RhPb2 on SiGe(110) was studied in ML-r2SCAN with HSE06 band edges (remark: this method failed a lab check), where its electron Schottky barrier equals 0.76 eV.
ErAu on CdSe(0001) was studied in ML-r2SCAN with HSE06 band edges (remark: this method failed a lab check; 4f levels left out), where its electron Schottky barrier equals -0.52 eV.
Within ML-r2SCAN with HSE06 band edges, YB2 on top of ZnSe (001) (remark: this method failed a lab check) is found to have an electron Schottky barrier of 0.62 eV.
Within ML-r2SCAN with HSE06 band edges, ZrZn on top of CdS (0001) (remark: this method failed a lab check) is found to have an electron Schottky barrier of -0.20 eV.
MgCu2 on GaP(001) was studied in ML-r2SCAN with HSE06 band edges (remark: this method failed a lab check), where its electron Schottky barrier equals 1.06 eV.
Within ML-r2SCAN with HSE06 band edges, Pd3B on top of F-terminated diamond (001) (remark: this method failed a lab check) is found to have an electron Schottky barrier of 1.38 eV.
TaNi2Ga on Si(110), with segregated H was studied in ML-r2SCAN with HSE06 band edges (remark: this method failed a lab check), where its electron Schottky barrier equals 0.45 eV.
ZrRu2 on top of c-BN (001) was studied in ML-r2SCAN with HSE06 band edges (remark: this method failed a lab check), where its electron Schottky barrier equals 3.59 eV.